However they are worded, all statements below give machine-learned estimates of the named method's results, not calculations or measurements. Some random noise has been added.

[ML-estimated r2SCAN+rVV10] The relaxed separation work for Ni(001) bonded to TiO2-ended SrTiO3(001) (cubic perovskite structure) with 11.9 atoms/nm² of C in between (remark: this method failed a lab check: a work of adhesion's change between two substrates) is about 0.99 J/m².
What does ML-estimated r2SCAN give for the relaxed film-substrate work of separation of the Ni(001)/TaN(001) (rock salt structure) stack with 2.1e14 atoms/cm² of H between the layers (remark: not checked against measurements)? 3.1 J/m².
The ML-estimated r2SCAN data give the energy of segregation (dopant at the optimal interface site minus dopant in the semiconductor) for the NbIr3/Ge(110) interface with a single Fe interstitial (remark: an idealized interface) as -2.1 eV.
The neutral-state binding energy that ML-estimated HSE06 assigns to LaAlO3 (R-3c) containing the Al monovacancy and the B-on-Al substitution as nearest neighbours is 0.7 eV.
[ML-estimated r2SCAN] The relaxed film-substrate work of separation for the W(110)/C-ended ζ-Fe2N-type W2C(110) stack with B impurities at 6.3e14 cm⁻² between the layers (remark: not checked against measurements) is 3.45 J/m2.
As for H occupying one Ge site and Se occupying one Ge site side by side in SiGe, ordered as zinc blende (the real alloy is random), the association energy (energy released on pairing, with all species neutral) with ML-estimated HSE06 comes out at about 2.72 eV.
The ML-estimated r2SCAN value of the segregation energy per atom (most stable interface position minus a position inside the semiconductor) for the Sn_Ge substitutional defect at the Ge(001) face beneath a layer of Os (hcp) (remark: an idealized interface) is -0.4 eV.
The value we adopt for the ML-estimated r2SCAN segregation energy (dopant energy at the best interface site minus that inside the semiconductor) of Mg on the Si sublattice at the junction of RhGa and Si(001) (remark: an idealized interface) is -3.0 eV.
[ML-estimated r2SCAN] The interfacial segregation energy (energy at the preferred interface site, taking the semiconductor interior as zero) for substitutional Te at the Ba/SiGe(110) interface (remark: an idealized interface) is about -3.18 eV.
Density functional theory with ML-estimated r2SCAN puts the work of adhesion (energy per area to part the interface into relaxed surfaces, leaving the impurity where the energy is lower) for W(110)/Hf-ended orthorhombic perovskite-type SrHfO3(101) with 1.5e14 Mn atoms per square centimetre between film and substrate (remark: not checked against measurements) at 1.7 J/m².
ML-estimated r2SCAN best-site segregation energy for an interface between VGe2 and Si(001) containing substitutional Sn (remark: an idealized interface): about -0.5 eV.
Turning to a single C interstitial adjacent to one As atom in place of a host O atom in rutile SnO2 (remark: all defects neutral), the ML-estimated HSE06 pairwise binding energy amounts to 1.19 eV.
Result for an interstitial O atom at the interface of Si(001) with an overlayer of Mg (remark: an idealized interface), ML-estimated r2SCAN level, segregation energy per dopant atom: -1.51 eV.
What does ML-estimated HSE06 give for the binding energy (energy released when two neutral defects form a neutral pair) of α-quartz SiO2 with Br occupying one O site sitting right next to a vacancy on the Si sublattice? about 6.56 eV.
System: a single Hf interstitial at the Ni3Sb (relaxed from COD 1537947)/Si(001) interface (remark: an idealized interface); functional: ML-estimated r2SCAN; interface segregation energy (lowest-energy interface site minus semiconductor bulk site): -3.59 eV.
The table lists the ML-estimated HSE06 pairing energy (isolated neutral defects minus neutral pair, positive if bound) for an interstitial Pd atom next to the S_i defect in Si as about 0.6 eV.
For Ga at a site normally held by Si at the Si(001) face beneath a layer of PtGe (MnP type) (remark: an idealized interface), ML-estimated r2SCAN gives the dopant segregation energy as -0.4 eV.
